Estimated by a model fitted to DFT

When the (N$_{O}$ + Fe$_{Hf}$) complex in monoclinic HfO$_2$ (P2$_1$/c, monoclinic) is calculated with estimated HSE06 hybrid DFT, the binding energy (positive if they attract) (Fe_Hf(+1) + N_O(+4) → Fe_Hf–N_O(+5)) is 1.18 eV.
We ran estimated HSE06 hybrid DFT on the (F$_{i}$ + Y$_{Si}$) complex in α-quartz SiO$_2$ (P3$_2$21, trigonal) and found that its binding energy (positive if they attract) (Fermi level at mid-gap) is -0.19 eV.
When the (Se$_{O}$ + C$_{Ga}$) complex in β-Ga$_2$O$_3$ is calculated with estimated HSE06 hybrid DFT, the binding energy (positive if they attract) (C_Ga(+1) + Se_O(0) → C_Ga–Se_O(+1)) is 1.14 eV.
We ran estimated HSE06 hybrid DFT on N on Si's site next to interstitial F in 4H-SiC (P63mc) and found that its binding energy (positive if they attract) (N_Si(+1) + F_i(+1) → N_Si–F_i(+2)) is 0.79 eV.
We ran ML-estimated HSE06 hybrid DFT on the (K$_{i}$ + F$_{i}$) complex in GaN and found that its binding energy (positive if they attract) (F_i(0) + K_i(+1) → F_i–K_i(+1)) is 0.48 eV.
When the (Zn$_{Al}$ + C$_{N}$) complex in AlN is calculated with surrogate HSE06 hybrid DFT, the binding energy (positive if they attract) (C_N(+4) + Zn_Al(0) → C_N–Zn_Al(+4)) is 3.58 eV.